Within ML-r2SCAN+rVV10, a-Al0.62Zn0.27P0.11O1.475 (remark: a learned potential made the glass) is found to have an energy of formation from the elements of -2.77 eV per atom. Within ML-r2SCAN+rVV10 with HSE06 band edges, Pt(111) on top of orthorhombic perovskite-type LaGaO3(120) is found to have an n-type barrier height of 3.11 eV. Within ML-r2SCAN, cubic GaTi7 (#225) is found to have a Drude plasma frequency of 3.18 eV. Within ML-r2SCAN, monoclinic VTlOF4 (#14) (remark: without LO-TO splitting) is found to have a highest phonon wavenumber at q = 0 (without LO–TO splitting) of 997 1/cm. Within ML-DD-RSH-CAM, S vacancy in Pb2BiAlS5 (P21) (remark: further charges may be stable) is found to have a (0/-1) defect level above the top of the valence band of 2.05 eV. ZnS0.875Se0.125/AlP on GaAs(001) was studied in ML-HSE06 with spin–orbit coupling (remark: this method failed a lab check), where its VBO (ZnS0.875Se0.125 relative to AlP) equals -0.44 eV. Within ML-r2SCAN, CdZnS2 (Pna21) is found to have a low-frequency dielectric constant of 8.7. triclinic MnFe4Te4Pt3O24 (#2) was studied in ML-r2SCAN+U and HSE06, where its ion-clamped dielectric constant equals 5.37.